{"formula": "AlGaPbO5", "sg": "Cmcm", "xc": "ML-r2SCAN+rVV10", "estimated VBM–CBM gap [eV]": 1.55}
{"formula": "AuClO4·3H2O", "sg": "P63mc", "xc": "ML-r2SCAN and r2SCAN+rVV10", "ε∞": 2.94}
{"formula": "Cs2TcI5Br", "sg": "I4mm", "xc": "ML-r2SCAN+rVV10", "hole effective mass [m₀]": 1.01}
{"formula": "GeB3O6", "sg": "Pa-3", "xc": "ML-r2SCAN", "optical dielectric constant calculated with r2SCAN": 2.33}
{"formula": "MgRh deposited on Si (110), with F segregation", "xc": "ML-r2SCAN with HSE06 band edges", "remark": "this method failed a lab check", "Schottky barrier height for electrons [eV]": 0.59}
{"formula": "cubic GaN (110) with a cubic YP (100) overlayer", "xc": "ML-r2SCAN+rVV10", "remark": "this method failed a lab check", "interface separation energy [J m⁻²]": 1.18}
{"formula": "Ti(0001) on Al-ended LiAlO2(101) (γ-LiAlO2 structure)", "xc": "ML-r2SCAN+rVV10 with HSE06 band edges", "Schottky barrier height for electrons [eV]": 2.33}
{"formula": "β-Al1.25Ga0.75O3/β-Ga2O3 heterojunction on β-Al1.25In0.25Ga0.5O3(001)", "xc": "an ML model of a dielectric-dependent hybrid + SOC", "remark": "this method failed a lab check", "conduction band offset ΔEc (positive if lower in β-Al1.25Ga0.75O3) [eV]": -1.17}